Estimated by a model fitted to DFT

| crystal | functional | remark | interface separation energy [J/m²] |
|---|---|---|---|
| V8N(110) deposited on ZrTe(10-10) | ML-predicted r2SCAN+rVV10 | - | 1.94 |
| V3B4(001) deposited on Sb(0001) | ML-predicted r2SCAN+rVV10 | - | 2.01 |
| ZrW2(111) deposited on TlBiTe2(0001) | ML-predicted r2SCAN+rVV10 | this method failed a lab check: work of separation | 2.13 |
| Er(10-10) deposited on Zr3Al3C5(0001) | ML-predicted r2SCAN+rVV10 | - | 3.05 |